Estimates, from a fitted model

# ML-estimated characteristic Debye temperature [K]
P6Cl4O2: 205
GeSnS: 243
Zr2GeSi: 450
SnLuCo4 (space group F-43m, no. 216): 303
ZnInSb2: 229
Ge(MoO4)2: 370
Sc6Cd5Fe: 287
TeNbIr: 217